Estimated by a model fitted to DFT

ML-HSE06 run on m-HfO2, P(O)-Zr(Hf) pair finished: E_b (Fermi energy at mid-gap, positive = bound) = 0.07 eV
ML-predicted HSE06 run on zinc-blende SiC, Al(Si)-Pd(Si) pair (remark: shallow levels aren't counted) finished: acceptor ionization energy (-1/0) = 0.72 eV